Estimates for ideal, clean interfaces

{"formula": "PrB6(111)/K3As(0001)", "xc": "ML-predicted r2SCAN+rVV10", "remark": "this method failed a lab check: work of separation", "W_sep [J/m²]": 0.8}
{"formula": "BAs(111)A/WSe2(0001)", "xc": "ML-predicted r2SCAN+rVV10", "W_sep [J/m²]": 0.4}
{"formula": "Os(10-10)/monoclinic HfO2(11-1)", "xc": "ML-predicted r2SCAN+rVV10", "remark": "this method failed a lab check: work of separation", "W_sep [J/m²]": 1.7}
{"formula": "Pm-3m ScPd3(110) on Pnma LaScO3(100)", "xc": "ML-predicted r2SCAN+rVV10", "remark": "this method failed a lab check: work of separation", "W_sep [J/m²]": 2.1}
{"formula": "AlPO4(0001)/Sr4As2O(101)", "xc": "ML-predicted r2SCAN+rVV10", "W_sep [J/m²]": 2}
{"formula": "RuB2(100)/Ag2BaGeS4(100)", "xc": "ML-predicted r2SCAN+rVV10", "remark": "this method failed a lab check: work of separation", "W_sep [J/m²]": 1.5}
{"formula": "Tl(0001) on SnO2(100) (rutile structure)", "xc": "ML-predicted r2SCAN+rVV10", "remark": "this method failed a lab check: a work of adhesion's change between two substrates", "W_sep [J/m²]": 0.8}
{"formula": "B6O(01-12)/NaMgF3(001)", "xc": "ML-predicted r2SCAN+rVV10", "W_sep [J/m²]": 1.2}
{"formula": "ThTe(110)/Ti6Ge5(010)", "xc": "ML-predicted r2SCAN+rVV10", "W_sep [J/m²]": 2.2}
{"formula": "NbAu2(11-20)/Na2O(110)", "xc": "ML-predicted r2SCAN+rVV10", "remark": "this method failed a lab check: work of separation", "W_sep [J/m²]": 1.8}
{"formula": "AlSb(110)/ZnRh2O4(110)", "xc": "ML-predicted r2SCAN+rVV10", "W_sep [J/m²]": 2.9}
{"formula": "Mg(0001)/PdSb2(111)", "xc": "ML-predicted r2SCAN+rVV10", "W_sep [J/m²]": 2.3}